# A fitted model's guesses for possibly hypothetical materials

ML-r²SCAN+rVV10 on a learned potential's paths run on tetragonal AlFeSe2 [P-4m2, No. 115], Fe vacancy diffusion, ion charge: 1, path: the easiest finished: diffusion energy barrier = 1.02 eV
ML-r²SCAN with hybrid band edges run on InAs/a-Al0.8Sm0.2O1.5 interface (remark: a learned potential made the glass; this method failed a lab check; 4f levels left out) finished: electron injection barrier = 3.55 eV
ML-DFT-r2SCAN run on triclinic Ir2Mn2Re4Si13 [P1, No. 1] finished: rigidity modulus = 139 GPa
ML-r²SCAN+rVV10 run on amorphous Ti40B36Zr24 oxynitride with 24% N (remark: a learned potential made the glass) finished: volumetric mass density = 3.93 g/cm³